# A fitted model's guesses for known or invented materials (not simulated directly)

ML-r2SCAN on a learned potential's paths gives F(i) diffusion in YOF (R-3m) (ion charge: -1, path: the easiest) a migration energy ΔEm of 0.84 eV.

ML-HSE06 on a learned potential's paths gives migration of the Mg vacancy in Mg3P2 (P42/nmc) (ion charge: 2, path: the easiest) a migration energy ΔEm of 0.64 eV.

ML-HSE06 on a learned potential's paths predicts that Si(i) diffusion in CuSi2O5 (Pbam) (ion charge: 2, path: the easiest) has a migration energy ΔEm of 1.66 eV.

ML-r2SCAN on a learned potential's paths gives migration of the Ag vacancy in AlZn2AgSe4 (I-42m) (ion charge: 1, path: the easiest) a migration energy ΔEm of 1.17 eV.

ML-HSE06 on a learned potential's paths gives Cd migration by the vacancy mechanism in CdF2 (R-3) (charge: 2, path: the easiest) a migration energy ΔEm of 0.94 eV.

ML-HSE06 on a learned potential's paths gives Ra(i) diffusion in SrRa5O6 (C2/m) (ion charge: 2, path: the easiest) a migration energy ΔEm of 0.43 eV.

ML-r2SCAN on a learned potential's paths gives migration of the Pd vacancy in Pd5Te4 (C2/m) (path: the easiest) a migration energy ΔEm of 0.84 eV.

ML-r2SCAN on a learned potential's paths gives migration of the B vacancy in UB2O6 (C2/c) (ion charge: 2, path: the easiest) a migration energy ΔEm of 1.77 eV.

ML-r2SCAN on a learned potential's paths predicts that O(i) diffusion in Mo3O (R-3c) (path: the easiest) has a migration energy ΔEm of 1.41 eV.

ML-r2SCAN on a learned potential's paths predicts that Mg(i) diffusion in FeMgLi2O4 (C2221) (ion charge: 3, path: the easiest) has a migration energy ΔEm of 0.46 eV.

ML-r2SCAN on a learned potential's paths predicts that Mg migration by the vacancy mechanism in MgTiZnO4 (C2) (charge: 2, path: the easiest) has a migration energy ΔEm of 0.89 eV.

ML-HSE06 on a learned potential's paths predicts that migration of the Ca vacancy in ZnCa3O4 (Cm) (ion charge: 2, path: the easiest) has a migration energy ΔEm of 0.79 eV.

ML-HSE06 on a learned potential's paths predicts that Al(i) diffusion in AlIn7As8 (F-43m) (ion charge: 3, path: the easiest) has a migration energy ΔEm of 1.28 eV.

ML-r2SCAN on a learned potential's paths gives Au(i) diffusion in Au2YSi2 (I4/mmm) (path: the easiest) a migration energy ΔEm of 0.27 eV.

ML-r2SCAN+rVV10 on a learned potential's paths predicts that Te migration by the interstitial mechanism in CuAsTe3 (Cmc21) (charge: 3, path: the easiest) has a migration energy ΔEm of 0.25 eV.

ML-HSE06 on a learned potential's paths predicts that migration of the O vacancy in AlBiBa2O6 (P-3m1) (ion charge: -2, path: the easiest) has a migration energy ΔEm of 0.75 eV.

ML-r2SCAN on a learned potential's paths predicts that Si(i) diffusion in TiSi3 (Pm-3m) (path: the easiest) has a migration energy ΔEm of 0.27 eV.

ML-HSE06 on a learned potential's paths gives migration of the Ba vacancy in Cu3Ba2O5 (Cmmm) (ion charge: 2, path: the easiest) a migration energy ΔEm of 2.35 eV.

ML-r2SCAN on a learned potential's paths gives O migration by the vacancy mechanism in Ge6O (P-31c) (path: the easiest) a migration energy ΔEm of 1.71 eV.

ML-r2SCAN on a learned potential's paths predicts that migration of the Mg vacancy in HfMgO3 (R-3) (ion charge: 2, path: the easiest) has a migration energy ΔEm of 1.67 eV.

ML-HSE06 on a learned potential's paths predicts that migration of the O vacancy in In6CoO12 (R-3) (ion charge: 2, path: the easiest) has a migration energy ΔEm of 0.98 eV.

ML-HSE06 on a learned potential's paths gives Na(i) diffusion in ScGdNaKS4 (P21/m) (ion charge: 1, path: the easiest) a migration energy ΔEm of 0.38 eV.

ML-HSE06 on a learned potential's paths gives F(i) diffusion in Pd2OF2 (P1) (ion charge: -1, path: the easiest) a migration energy ΔEm of 0.48 eV.

ML-r2SCAN on a learned potential's paths predicts that Te(i) diffusion in MoHgTe2 (Pmc21) (path: the easiest) has a migration energy ΔEm of 0.26 eV.

ML-r2SCAN on a learned potential's paths gives Hf migration by the vacancy mechanism in Hf3MoP5Pt9 (Cmcm) (path: the easiest) a migration energy ΔEm of 2.78 eV.

ML-r2SCAN on a learned potential's paths gives migration of the N vacancy in PdFe7N2 (Fm-3m) (path: the easiest) a migration energy ΔEm of 2.52 eV.

ML-HSE06 on a learned potential's paths predicts that Hg(i) diffusion in AlHgRbSe3 (P21/c) (ion charge: 1, path: the easiest) has a migration energy ΔEm of 0.35 eV.

ML-r2SCAN on a learned potential's paths gives Ag(i) diffusion in ScAgBaSe3 (Cmcm) (ion charge: 1, path: the easiest) a migration energy ΔEm of 0.43 eV.

ML-r2SCAN on a learned potential's paths predicts that Mg(i) diffusion in MgNiHf (P-62m) (path: the easiest) has a migration energy ΔEm of 0.15 eV.

ML-HSE06 on a learned potential's paths gives migration of the Al vacancy in Al5C3P (P63mc) (ion charge: 3, path: the easiest) a migration energy ΔEm of 1.31 eV.

ML-HSE06 on a learned potential's paths gives Se(i) diffusion in Sc2Se3 (I222) (path: the easiest) a migration energy ΔEm of 0.44 eV.

ML-r2SCAN on a learned potential's paths gives migration of the Cu vacancy in Cu2IrZr (I4/mmm) (path: the easiest) a migration energy ΔEm of 0.93 eV.